Ti₃Mn₄AlH in Pmmm | ML-r2SCAN meta-GGA | avg. Im ε_inter for λ from 800 to 2500 nm 34.1
MgTiZn in P4/nmm | ML-r2SCAN meta-GGA | avg. Im ε_inter for λ from 800 to 2500 nm 36.2
HfSc3Ge3Ir2 in C2/m | ML-r2SCAN meta-GGA | avg. Im ε_inter for λ from 800 to 2500 nm 25.4
TaRuPt₂ in P4/mmm | ML-r2SCAN meta-GGA | avg. Im ε_inter for λ from 800 to 2500 nm 31.2
SmLu₂Si₃Pd₅Au₄ in Amm2 | ML-r2SCAN meta-GGA | avg. Im ε_inter for λ from 800 to 2500 nm 31.6
Ca₂IrPd₃Ga₄ in P4̄m2 | ML-r2SCAN meta-GGA | avg. Im ε_inter for λ from 800 to 2500 nm 45.6
BaRhPdSn₂ in I4̄m2 | ML-r2SCAN meta-GGA | avg. Im ε_inter for λ from 800 to 2500 nm 19.8
SrCa₁₀Ga₄PtN₉ in P4₂/mmc | ML-r2SCAN meta-GGA | avg. Im ε_inter for λ from 800 to 2500 nm 4.3
HfTi2Ni12Mo9 in Pmm2 | ML-r2SCAN meta-GGA | avg. Im ε_inter for λ from 800 to 2500 nm 54.7
Ba2CuZrO6 in P4/mmm | ML-r2SCAN meta-GGA | avg. Im ε_inter for λ from 800 to 2500 nm 5.6
TaAg₆B₃RuPt₁₈ in Cm | ML-r2SCAN meta-GGA | avg. Im ε_inter for λ from 800 to 2500 nm 61.7
Y₂Zr₂N₃ in C2/m | ML-r2SCAN meta-GGA | avg. Im ε_inter for λ from 800 to 2500 nm 23.8
Nb₂Ru₂In in Cmcm | ML-r2SCAN meta-GGA | avg. Im ε_inter for λ from 800 to 2500 nm 32.5
La₂Ni₃PtBi₄ in P2₁ | ML-r2SCAN meta-GGA | avg. Im ε_inter for λ from 800 to 2500 nm 35.1
CaPtAl in P6̄2m | ML-r2SCAN meta-GGA | avg. Im ε_inter for λ from 800 to 2500 nm 38.0
Pd₂Zn₁₃ in C2/m | ML-r2SCAN meta-GGA | avg. Im ε_inter for λ from 800 to 2500 nm 50.2
Zr₄NCo in Cmmm | ML-r2SCAN meta-GGA | avg. Im ε_inter for λ from 800 to 2500 nm 35.6
La₄Y₂PdRu₂Au₃ in P6₃/mmc | ML-r2SCAN meta-GGA | avg. Im ε_inter for λ from 800 to 2500 nm 40.1
RhPt₆Al in P4/mmm | ML-r2SCAN meta-GGA | avg. Im ε_inter for λ from 800 to 2500 nm 57.2
Mg₅La₆ in P222₁ | ML-r2SCAN meta-GGA | avg. Im ε_inter for λ from 800 to 2500 nm 52.0
MoOsNiPt in I4̄m2 | ML-r2SCAN meta-GGA | avg. Im ε_inter for λ from 800 to 2500 nm 62.3
Ag₅In₂Al in Cm | ML-r2SCAN meta-GGA | avg. Im ε_inter for λ from 800 to 2500 nm 47.6
Pd₃Ge₂P₂ in C2/m | ML-r2SCAN meta-GGA | avg. Im ε_inter for λ from 800 to 2500 nm 34.5
Ti₁₂NbV₄Tc in P4/mmm | ML-r2SCAN meta-GGA | avg. Im ε_inter for λ from 800 to 2500 nm 40.7
LaIr₅P₂ in Immm | ML-r2SCAN meta-GGA | avg. Im ε_inter for λ from 800 to 2500 nm 28.3
Zr₅Au₂Sb in Amm2 | ML-r2SCAN meta-GGA | avg. Im ε_inter for λ from 800 to 2500 nm 38.7
Zr₆Cr₂Al in C222₁ | ML-r2SCAN meta-GGA | avg. Im ε_inter for λ from 800 to 2500 nm 52.6
YMgPt₂In₂ in P3̄m1 | ML-r2SCAN meta-GGA | avg. Im ε_inter for λ from 800 to 2500 nm 28.2
YCo₂Ag₉Au₉ in C2/m | ML-r2SCAN meta-GGA | avg. Im ε_inter for λ from 800 to 2500 nm 53.4
La₃NbAg₄Ir₃O₂₂ in P1̄ | ML-r2SCAN meta-GGA | avg. Im ε_inter for λ from 800 to 2500 nm 6.8
ThMg₂ in Fd3̄m | ML-r2SCAN meta-GGA | avg. Im ε_inter for λ from 800 to 2500 nm 61.9
Li₁₆Ga₄Ag₁₁Bi₂Ir₃ in C222 | ML-r2SCAN meta-GGA | avg. Im ε_inter for λ from 800 to 2500 nm 41.9